ML estimates.

amorphous Si<sub>0.39</sub>Sc<sub>0.27</sub>Y<sub>0.27</sub>Al<sub>0.07</sub>O<sub>1.695</sub> | ML-DFT (r2SCAN) (remark: a learned potential made the glass) | formation energy: -3.4 eV/atom
Zr (#194), dilute-limit Ir incorporation | ML-DFT (r2SCAN) | heat of solution from its element: -0.6 eV